Approximate values: calculated results with some random noise added.

Modelling the O–vacancy pair moving on the Ge sublattice in diamond-cubic germanium (Fd-3m, no. 227, neutral) (remark: At the lowest form or the saddle a carrier is only weakly bound, and spreads over much of the supercell) with approximate HSE06, one finds that the migration barrier (in all three dimensions) is 1.3 eV.
For interstitial C in C (Fd-3m), we find the approximate r²SCAN transition level above valence band (-1/-2) to be about 4.02 eV.
For P63mc BeO(11-20) on Pn-3m Ag2O(110), the conduction offset (film less substrate) at the approximate r²SCAN+rVV10 with HSE06 band edges level of theory is about 6.0 eV.
Density functional theory with approximate r²SCAN puts the lowest energy found relative to the nearest pair (charge 0, 4.54 Å apart) for the In_Hf-Ta_Hf associate in monoclinic hafnium dioxide at about -0.1 eV.
The electron barrier from the lower sheet into the upper that approximate r²SCAN+rVV10 with HSE06 band edges assigns to a SnSe/MoSi2N4 heterobilayer is 0.1 eV.
According to approximate HSE06, the metastable transition level above valence band (0/-1) for the Ca_Zr-Ti_Zr associate in baddeleyite (zirconium oxide) (remark: the host may rearrange around Ca_Zr–Ti_Zr(0)) equals 1.47 eV.
Note on the Ga–vacancy pair moving on the Ru sublattice in hcp elemental ruthenium (P6_3/mmc, no. 194): solute-vacancy binding energy (positive if they attract) with approximate r²SCAN is about 0.4 eV.
Estimated segregation energy per defect for a Σ13(134) grain boundary in Rh with S in hole 3 (approximate r²SCAN (VASP, on a learned potential's structure, cutoff ev: 450, mesh ang: 32, semicore: True)): -2.4 eV.
Checked the approximate r²SCAN+rVV10 with HSE06 band edges electron barrier from the lower sheet into the upper for a WSi2N4/GaTe heterobilayer and got about 0.53 eV.
With approximate HSE06, the binding energy (positive if they attract) (Fermi level at mid-gap) for Hf on La's site next to Hf on La's site in hexagonal La2O3 (P-3m1) is -0.05 eV.
Applied to the Hf_Al-Hf_Al associate in w-aluminium nitride, approximate HSE06 gives the transition level below conduction band (0/-1) as 0.41 eV.
As for Be interstitial migration in wurtzite zinc monoxide (P6_3mc, no. 186, +2 charge state), the upper bound on the migration barrier (in all three dimensions) with approximate r²SCAN comes out at 1.2 eV.
Next is the N–vacancy pair moving on the O sublattice in zircon-type ZrSiO4 (I4_1/amd, no. 141, +1 charge state) (remark: In r2SCAN a form with the empty site further from the guest, or the host further rearranged, lies up to 0.5 eV below the lowest compact form; The r2SCAN search in 96 sites also met a path whose top is at only about 1.8 eV), where approximate r²SCAN puts the upper bound on the migration barrier (in all three dimensions) at 2.20 eV.
For the valence offset (film less substrate) of NbO2(100) (I4_1/a) on Al5C3N(0001) (P6_3/mmc), approximate r²SCAN+rVV10 with HSE06 band edges yields about -0.4 eV.
